Calculated results with some random noise added

| formula | space group | case | method | remark | result |
|---|---|---|---|---|---|
| bixbyite Sc2O3 | - | Si atom occupying a Sc lattice site paired with a Zr atom occupying a Sc lattice site | approximate HSE | - | binding energy of the complex (> 0 is attractive) for neutral defects 1.35 eV |
| α-quartz SiO2 | P3221 | Mg atom occupying a Si lattice site paired with a Mg atom occupying a Si lattice site | approximate HSE | Mg_Si–Mg_Si can rearrange into a lower defect | double acceptor level (2-/-) below E_c 2.8 eV |
| rhombohedral YOF | - | Ru diffusing interstitially, 2+ charge state | approximate r²SCAN | r2SCAN's barrier changed by +0.42 eV from the smaller supercell to the larger, so it may not be converged in the cell's size; In r2SCAN the search met a form with two or more host atoms on other elements' sites, 3.0 eV under the path's top; If the spin changes on the way, to 2 unpaired electrons, the barrier in r2SCAN could be as low as 4.18 eV; If the spin changes on the way, to 2 unpaired electrons, the barrier in HSE06 could be as low as 4.18 eV | ΔE_m for migration in the (0 0 1) plane 5.27 eV |
| α-quartz GeO2 | - | Al atom occupying a Ge lattice site paired with H at an interstitial site | approximate HSE | - | binding energy of the complex (> 0 is attractive) for neutral defects 4.89 eV |
| wurtzite AlN | P63mc | C on N's site next to Ca on Al's site | approximate HSE | C_N–Ca_Al(+4) may not be converged | binding energy of the complex (> 0 is attractive) for (C_N-Ca_Al)[4+] from C_N[3+] + Ca_Al[+] 3.39 eV |
| molybdenite (MoS2) | P63/mmc | sulfur divacancy | approximate HSE | - | acceptor level (-/0) above E_v 0.8 eV |
| alpha-Al2O3 | R-3c | Ca atom occupying an Al lattice site paired with a Si atom occupying an Al lattice site | approximate HSE | - | binding energy of the complex (> 0 is attractive) for (Ca_Al-Si_Al)[2+] from Ca_Al[+] + Si_Al[+] -0.4 eV |
| 4H-SiC | P63mc | As on Si's site next to vanadium (V, which isn't a vacancy) on Si's site | approximate HSE | - | donor level (0/+) above E_v 1.22 eV |
| o-HfO2 | Pca21 | F atom occupying an O lattice site paired with a Sc atom occupying a Hf lattice site | approximate HSE | - | binding energy of the complex (> 0 is attractive) for (F_O-Sc_Hf)[2-] from F_O[-] + Sc_Hf[-] 0.6 eV |
| ordered zincblende InGaAs2 | - | Mg diffusing interstitially, 2+ charge state | approximate r²SCAN | - | ΔE_m for migration in the (0 0 1) plane 0.9 eV |
| alpha-CaF2 | - | Na atom occupying a Ca lattice site paired with an O atom occupying a F lattice site | approximate HSE | the host may rearrange around O_F(+2) | binding energy of the complex (> 0 is attractive) for Fermi level at the host's own trapped hole's level 1.12 eV |
| Si | Fd-3m | Hf migration by the interstitial mechanism, diamond-cubic, charge +1, unpaired electrons: 3 | approximate r²SCAN | If the spin changes on the way, to 1 unpaired electrons, the barrier in r2SCAN could be as low as 2.18 eV; If the spin changes on the way, to 1 unpaired electrons, the barrier in HSE06 could be as low as 2.21 eV | three-dimensional migration energy 2.38 eV |